TcCu5 (P-62m) by ML-r²SCAN → E_form 0.17 eV per atom
CoNi7Ge7Ir (R3, #146) by ML-r²SCAN → E_form -0.21 eV per atom
TaFe5Y12 (Immm, #71) by ML-r²SCAN → E_form 0.11 eV per atom
Ag5Na3 (P21/m, #11) by ML-r²SCAN+rVV10 → E_form 0.00 eV per atom